RuSb on Si(001), with segregated B was studied in ML-r2SCAN with HSE06 band edges (remark: this method failed a lab check), where its E_c − E_F at the interface equals 0.64 eV.

Within ML-r²SCAN, a dilute Sn solute in Ru (space group Im-3m) is found to have a solution energy E_sol (elemental solute reference) of 0.36 eV.

Within ML-r2SCAN+rVV10, cubic TbHg(111)/bcc molybdenum(100), fit 4 (remark: this method failed a lab check) is found to have a work of separation per unit area of 3.29 J/m^2.

Within ML-RPBE, the (11-20) facet of rhombohedral tetraphosphorus trisulfide (P4S3) (space group R3m, no. 160) is found to have a RPBE adsorption energy of O of 0.92 eV.

Within ML-r²SCAN, hexagonal Sc3PdIn3Si2 (space group P-62m, no. 189) is found to have a bulk modulus B_0 of 96 GPa.

Within ML-r2SCAN+rVV10, monoclinic Ca2BeAsP (space group C2/m, no. 12) is found to have an estimated electronic band gap of 0.89 eV.

β-AlGaO3/β-Al0.75In0.25GaO3 on a (−201) β-Al0.5Ga1.5O3 substrate was studied in an ML model of a dielectric-dependent hybrid + SOC (remark: this method failed a lab check), where its valence band step from β-Al0.75In0.25GaO3 to β-AlGaO3 equals -0.28 eV.

Within ML-r²SCAN, rhombohedral Cs2Hf3OF12 (space group R-3m, no. 166) is found to have an effective mass of holes of 21.9 mₑ.

Within ML-r2SCAN with HSE06's shift, melt-quenched amorphous S47Se30Ge23 (remark: a learned potential made the glass; this method failed a lab check) is found to have an estimated Tauc gap of 2.10 eV.

Within ML-r2SCAN+U, triclinic La2CoNbO6 (space group P-1, no. 2) is found to have an effective mass of holes of 5.3 mₑ.

The (110) facet of tetragonal SrMgAlSn2 (space group P4/nmm, no. 129) was studied in ML-r²SCAN, where its workfunction equals 3.68 eV.

amorphous SiO2/HfO2 with an oxide layer of 50% Ba and 50% Li, at 3.6×10¹⁴ cations/cm² was studied in ML-r²SCAN (remark: a learned potential made the glass; this method failed a lab check; the HfO2 is largely crystalline), where its ΔVt equals -1.199 V.

Within ML-HSE, the (112) facet of orthorhombic Ba2Si5B24Rh2 (space group Pnma, no. 62) (from the bulk band edges) is found to have an ionization potential (IP) of 4.77 eV.

Within ML-r2SCAN+rVV10 with HSE06 band edges, a substitutional Pu impurity at the Sc site (Pu_Sc) in orthorhombic ScInS3 (space group Cmc21, no. 36) (under the most favorable growth conditions for the defect) (remark: further charges may be stable) is found to have a formation energy for E_F in the middle of the band gap of 0.35 eV.

melt-quenched amorphous HfO2-ZrO2-La2O3 (molar ratio 50:33.7:16.3) was studied in ML-r2SCAN+rVV10 (remark: a learned potential made the glass), where its Young's modulus (Y) equals 119 GPa.

Within ML-GGA-PBEsol, monoclinic La2RhGe2 (space group C2/m, no. 12) is found to have an estimated electronic band gap of 0.00 eV.

Within ML-r²SCAN, triclinic Rb13Ca3Cr3O17 (space group P1, no. 1) is found to have a heat of formation of -1.98 eV per atom.

The (01-12) facet of trigonal ZnAlSnSb3 (space group P3m1, no. 156) was studied in an ML model of the study of adsorption in HSE06+D4 (starting from r2SCAN's structures), where its Cl* adsorption energy ΔE_ads (hybrid DFT, HSE06+D4) equals -1.18 eV.

rhombohedral BiCd3GaO6 (space group R3m, no. 160) was studied in ML-r²SCAN, where its shear modulus equals 26.6 GPa.

amorphous Al50Ti40Nb10 oxide was studied in ML-r2SCAN+rVV10 (remark: a learned potential made the glass), where its Young's modulus (Y) equals 136 GPa.

Within ML-r2SCAN, quasi-harmonic to first order, trigonal Si2Fe3Au4 (space group P-3m1, no. 164) is found to have a r²SCAN orientation-averaged coefficient of linear thermal expansion at 300 K of 16.7 10⁻⁶/K.

Within ML-r2SCAN+rVV10, bilayer CdPSe3 (remark: this method failed a lab check) is found to have a separation energy per unit area of 0.249 J/m^2.

melt-quenched amorphous Ta2O5-TiO2-WO3 (molar ratio 46:32.1:21.9) was studied in ML-r²SCAN (remark: a learned potential made the glass), where its static dielectric constant equals 19.4.

Within ML-r²SCAN, trigonal AgP(AsO4)2 (space group P-3m1, no. 164) is found to have an effective mass of holes of 7.3 mₑ.

Within ML-r2SCAN+rVV10 with HSE06 band edges, monolayer PdS2 on Bi(0001) (remark: this method failed a lab check) is found to have an E_c − E_F at the interface of 0.43 eV.

The (332) facet of tetragonal Hf2B (space group I4/mcm, no. 140) was studied in ML-r²SCAN, where its surface energy equals 2.38 J/m^2.

hexagonal Ba2Ir (space group P63/mmc, no. 194) was studied in ML-r²SCAN, where its bulk modulus B_0 equals 18.1 GPa.

Within ML-r2SCAN+rVV10, amorphous C60P33H7 at 2.423 g/cm³ (remark: a learned potential made the glass) is found to have a Young's modulus (Y) of 205 GPa.

a stack with a mixed oxide of holmium (50%) and tin (50%) between amorphous SiO2 and amorphous HfO2 at a coverage of 3.6×10¹⁴ cations/cm² was studied in ML-r²SCAN (remark: a learned potential made the glass; this method failed a lab check; the HfO2 is largely crystalline), where its ΔVt equals -0.182 V.

Within ML-r2SCAN+U and HSE06, orthorhombic MnSbO2(PO4) (space group Pbcn, no. 60) is found to have a static ε_r of 8.4.

Within ML-r2SCAN+rVV10 with HSE06 band edges, a rhombohedral nickel(II) sulfide (11-20) contact to tetragonal tin dioxide (110) (remark: this method failed a lab check) is found to have an E_c − E_F at the interface of -0.10 eV.

Rb5YO4 (space group Pmmn) was studied in ML-r2SCAN+rVV10, where its heat of formation equals -1.87 eV per atom.